Estimates, from a fitted model

Columns: ML-estimated lattice constant a [angstroms]; ML-estimated Debye temperature θ_D [K]; ML-estimated Young modulus [GPa]
Ga₂Cd₃O₁₂Si₃ (Ia3̄d, cubic) 11.8 519 190
P63/mmc ScFeGa 5.38 381 140
KEuNi₄P₄ (I4/mmm, tetragonal) 4.33 286 100
Tb₂.₉₅Gd₀.₀₅Mo₂₉Si₄B₁₀ (P4/nmm, tetragonal) 8.4 445 310
Nb₂Ta₃ (I4/mmm, tetragonal) 3.27 253 140
Mo₀.₇Nb₀.₃Te₂ (R3m, rhombohedral) 3.77 184 61
Pd₂InI₅ (I4/mcm, tetragonal) 9.2 120 23
P63mc CaZnGe 4.30 344 90
TbH₃Te₃ (P6₃/m, hexagonal) 7.9 174 31
IrPrSi₃ (I4mm, tetragonal) 4.23 382 180
CrKTe₂ (R3m, rhombohedral) 4.11 211 52
Cu₉.₅₄₂Pd₀.₂₂₁Pt₀.₂₂₁Sn₃.₀₁₆ (P6₃/m, hexagonal) 8.2 294 120
TaTiHf (Im3̄m, cubic) 3.41 172 80
In₂Sr₃Si₃O₁₂ (Ia3̄d, cubic) 12.4 533 180
FeYP₂O₈ (I4₁/amd, tetragonal) 8.6 538 140
RhAg₂KF₆ (Fm3̄m, cubic) 8.5 214 39
P4/nmm Ce2Ga9FeGe2 5.67 281 110
P63/m In1.9Mo5.62W0.38Se6 9.0 198 53
Ni₃Au₆Eu₂ (R3̄c, rhombohedral) 6.4 187 100
ReCs₂H₉ (P6̄2m, hexagonal) 9.9 161 16
Cu₀.₃₂₅Ni₀.₃₂₅Ga₀.₆₁₅Ge₀.₃₇₅B₂ (I4̄2d, tetragonal) 6.26 566 230
RuSnSc₂ (P4/mmm, tetragonal) 3.96 317 120
I41/amd Fe0.87Co0.13V2O4 7.4 479 140
RhKBa₄O₈ (I4/mmm, tetragonal) 7.3 276 80